Within an ML model of the study of a defect (r2SCAN, against HSE06's band edges, with one trapped carrier's self-interaction removed), interstitial S in Bi12GeO20 in I23 (remark: further charges may be stable) is found to have a ΔHf of the defect at EF = E_VBM + Eg/2 in its most favorable growth limit of 2.40 eV. Al at the Cu position in GaMg2CuS4 in I-42m (growth conditions most conducive to defect formation) was studied in ML-r2SCAN with HSE06 band edges (remark: further charges may be stable), where its formation energy for EF in the middle of the band gap equals 1.43 eV. Ge at the P position in LaSi2P6 in Cmc2_1 (growth conditions most conducive to defect formation) was studied in ML-r2SCAN with HSE06 band edges (remark: further charges may be stable), where its formation energy for EF in the middle of the band gap equals 0.49 eV. Fe at the Ga position in GaBeCuSe3 in Cm (growth conditions most conducive to defect formation) was studied in ML-r2SCAN with HSE06 band edges (remark: further charges may be stable), where its formation energy for EF in the middle of the band gap equals -0.19 eV. Within ML-r2SCAN+rVV10 with HSE06 band edges, Sb at the Te position in magnesium telluromolybdate in P2_12_12 (growth conditions most conducive to defect formation) (remark: further charges may be stable) is found to have a formation energy for EF in the middle of the band gap of 1.32 eV. Within ML-r2SCAN with HSE06 band edges, Sn on S's site in CaFr2S2 in P-3m1 (in the growth that favours it most) (remark: further charges may be stable) is found to have a formation energy for EF in the middle of the band gap of 1.97 eV. Within an ML model of the study of a defect (r2SCAN+rVV10, against HSE06's band edges, with one trapped carrier's self-interaction removed), As on Se's site in Cd3BeSe4 in P-43m (remark: further charges may be stable) is found to have a ΔHf of the defect at EF = E_VBM + Eg/2 in its most favorable growth limit of 0.90 eV. H at an interstitial site in CdHoCsTe3 in Cmcm (growth conditions most conducive to defect formation) was studied in ML-r2SCAN+rVV10 with HSE06 band edges (remark: further charges may be stable), where its formation energy for EF in the middle of the band gap equals 1.90 eV. Within ML-r2SCAN with HSE06 band edges, a Ba interstitial in Nb2Ba4O9 in P2_1/c (growth conditions most conducive to defect formation) (remark: further charges may be stable) is found to have a formation energy for EF in the middle of the band gap of 1.66 eV. Within an ML model of the study of a defect (r2SCAN, against HSE06's band edges), K at the Ba position in NbLaBaO5 in Pna2_1 (remark: further charges may be stable) is found to have a ΔHf of the defect at EF = E_VBM + Eg/2 in its most favorable growth limit of -0.13 eV. Within ML-r2SCAN with HSE06 band edges, a S antisite on the F site in ZrKS2F in P2_1/m (growth conditions most conducive to defect formation) (remark: further charges may be stable) is found to have a formation energy for EF in the middle of the band gap of 1.03 eV. The Se vacancy in AlZnLa3Se7 in P6_3 (growth conditions most conducive to defect formation) was studied in ML-r2SCAN with HSE06 band edges (remark: further charges may be stable), where its formation energy for EF in the middle of the band gap equals 1.41 eV. Within an ML model of the study of a defect (r2SCAN, against HSE06's band edges), Hf at the Ta position in lanthanum tantalate in P2_1/c (remark: further charges may be stable) is found to have a ΔHf of the defect at EF = E_VBM + Eg/2 in its most favorable growth limit of -0.20 eV. Within an ML model of the study of a defect (r2SCAN, against HSE06's band edges), S at an interstitial site in zinc diphosphide in P2_1/c (remark: further charges may be stable) is found to have a ΔHf of the defect at EF = E_VBM + Eg/2 in its most favorable growth limit of 2.31 eV. V on Ge's site in BaGeAsN in Cc was studied in an ML model of the study of a defect (r2SCAN, against HSE06's band edges) (remark: further charges may be stable), where its ΔHf of the defect at EF = E_VBM + Eg/2 in its most favorable growth limit equals 1.47 eV. A Rb interstitial in rubidium magnesium fluoride in Pm-3m (growth conditions most conducive to defect formation) was studied in ML-r2SCAN with HSE06 band edges (remark: further charges may be stable), where its formation energy for EF in the middle of the band gap equals 4.27 eV. Within an ML model of the study of a defect (r2SCAN, against HSE06's band edges, with one trapped carrier's self-interaction removed), In on Si's site in Si3N4 in P31c (remark: further charges may be stable) is found to have a ΔHf of the defect at EF = E_VBM + Eg/2 in its most favorable growth limit of 2.38 eV. Mg at the In position in NbInSr2O6 in Fm-3m (growth conditions most conducive to defect formation) was studied in ML-r2SCAN with HSE06 band edges (remark: further charges may be stable), where its formation energy for EF in the middle of the band gap equals -0.77 eV. Within ML-r2SCAN with HSE06 band edges, interstitial As in GaAl2As3 in Cc (in the growth that favours it most) (remark: further charges may be stable) is found to have a formation energy for EF in the middle of the band gap of 3.67 eV. Within an ML model of the study of a defect (r2SCAN, against HSE06's band edges, with one trapped carrier's self-interaction removed), Na at an interstitial site in AlBiO3 in R3c (remark: further charges may be stable) is found to have a ΔHf of the defect at EF = E_VBM + Eg/2 in its most favorable growth limit of 3.71 eV. N at the As position in RuTaAs in F-43m (growth conditions most conducive to defect formation) was studied in ML-r2SCAN with HSE06 band edges (remark: further charges may be stable), where its formation energy for EF in the middle of the band gap equals 6.26 eV. As on S's site in K2SiS4 in C2 (in the growth that favours it most) was studied in ML-r2SCAN with HSE06 band edges (remark: further charges may be stable), where its formation energy for EF in the middle of the band gap equals 1.27 eV. Within ML-r2SCAN+rVV10 with HSE06 band edges, an O interstitial in hafnium molybdate in C2/m (growth conditions most conducive to defect formation) (remark: further charges may be stable) is found to have a formation energy for EF in the middle of the band gap of 2.41 eV. Within ML-r2SCAN+rVV10 with HSE06 band edges, Li at the Zn position in Zn2HgMgSe4 in I-42m (growth conditions most conducive to defect formation) (remark: further charges may be stable) is found to have a formation energy for EF in the middle of the band gap of 0.20 eV.